# Properties predicted by machine learning for known or invented materials

1. KSr4(BO3)3 [Ama2]: ML-r2SCAN (remark: without LO-TO splitting) highest zone-center phonon frequency 1297 cm-1
2. amorphous 44.9Sc2O3-55.1SiO2 (mol%): an ML model of a learned potential density 3.23 g/cm³